# Learned estimates of DFT results for known or invented materials

film of CuAu(101) on rhombohedral MoB2-structured MoB2(01−12) | ML-r²SCAN+rVV10 (remark: this method failed a lab check) | work of interfacial separation per unit area: 2.92 J m-2